# Surrogate-model predictions for known or invented materials (not calculations)

ML-r²SCAN+D3 run on a-As20Ge17S6Se57 (remark: a learned potential made the glass) finished: form. energy = -0.1 eV per atom
ML-r²SCAN+D3 run on a-S82Te18 (remark: a learned potential made the glass) finished: form. energy = 0.1 eV per atom